Surrogate-model predictions

According to ML-estimated HSE06 hybrid DFT, the Sn-K pair (Sn_Si–Kᵢ) in α-quartz SiO₂ (remark: shallow levels aren't counted) has a trap level Et − Ev (-/+) of 4.98 eV.
According to ML-predicted HSE06 hybrid DFT, the vacancy-Li pair (Va_Al–Liᵢ) in zinc-blende AlAs has an E_bind (Fermi energy at the valence band edge, energy released on pairing) of 0.27 eV.
At the ML-estimated r2SCAN meta-GGA level, the Sb–vacancy pair moving on the Ge sublattice in Ge (#227) (diamond-cubic, 1+ charge state) shows a migration barrier of 0.96 eV.
According to ML-HSE06 hybrid DFT, As migration by the interstitial mechanism in AlN (P63mc) (wurtzite, charge +1) has a migration barrier of 1.38 eV.
According to surrogate HSE06 hybrid DFT, the Sn-Cr pair (Sn_C–Crᵢ) in diamond (C) (remark: shallow levels aren't counted) has a trap level Et − Ev (+/2+) of 1.73 eV.
According to ML-estimated HSE06 hybrid DFT, the C-C pair (C_Sr–Cᵢ) in antiferrodistortive TiSrO₃ has an E_bind ((C_Sr–Cᵢ)[0] from C_Sr[0] + Cᵢ[0], energy released on pairing) of 3.06 eV.
According to ML-predicted HSE06 hybrid DFT, Na on Hf's site next to interstitial F in monoclinic HfO2 (P21/c) (remark: shallow levels aren't counted) has a trap level Et − Ev (4-/2-) of 2.45 eV.
At the ML-predicted HSE06 hybrid DFT level, the Mg-O pair (MgW–OSe) in 2H-WSe₂ (#194) shows an E_bind ((Mg_W–O_Se)[0] from Mg_W[0] + O_Se[0], energy released on pairing) of 0.86 eV.
At the ML-estimated HSE06 hybrid DFT level, the Cd-W pair (CdGa–WGa) in zinc-blende GaP shows an E_bind (neutral defects, energy released on pairing) of 1.9 eV.
At the ML-estimated HSE06 hybrid DFT level, the P-Zr pair (PN–ZrSi) in β-Si₃N₄ (remark: shallow levels aren't counted) shows a trap level Et − Ev (+/2+) of 1.08 eV.
At the estimated r2SCAN meta-GGA level, diffusion of interstitial Sb in ZrSiO₄ (#141) (zircon-type, 5+ charge state) shows a migration barrier of 1.83 eV.
At the ML-predicted r2SCAN meta-GGA level, Sr migration by the vacancy mechanism in ZnS (F-43m) (zinc-blende, on Zn's site, paired with a vacancy of Zn, charge -2) shows a migration barrier of 1.83 eV.
According to estimated HSE06 hybrid DFT, a vacancy of B next to interstitial Cu in h-BN (P63/mmc) has an E_bind ((Va_B–Cuᵢ)[0] from Va_B[-] + Cuᵢ[+], energy released on pairing) of 4.13 eV.
According to ML-estimated HSE06 hybrid DFT, the Al-P pair (AlY–PO) in bixbyite Y₂O₃ has an E_bind (Fermi energy at mid-gap, energy released on pairing) of 1.23 eV.
At the ML-estimated HSE06 hybrid DFT level, S on O's site next to interstitial N in monoclinic ZrO2 (P21/c) shows an E_bind (Fermi level at the host's own trapped hole's level, energy released on pairing) of -2.1 eV.
At the ML-estimated HSE06 hybrid DFT level, the La-Sn pair (LaGa–SnGa) in β-Ga₂O₃ (#12) shows an E_bind (Fermi energy at mid-gap, energy released on pairing) of -0.02 eV.